amorphous Si41Mg29La19Ba11 oxide
functional: ML-r²SCAN+rVV10
remark: a learned potential made the glass
mass per unit volume: 3.99 g/cc

SiO2-MgO-GeO2-P2O5 glass (molar ratio 64.6:22.9:8.3:4.2)
functional: ML-r²SCAN+rVV10
remark: a learned potential made the glass
mass per unit volume: 2.59 g/cc

SiO2-ZnO-B2O3 glass (molar ratio 87.6:9.3:3.1)
functional: ML-r²SCAN+rVV10
remark: a learned potential made the glass
mass per unit volume: 2.35 g/cc

amorphous Sb18Hf18Te64
functional: ML-r²SCAN+rVV10
remark: a learned potential made the glass
mass per unit volume: 6.56 g/cc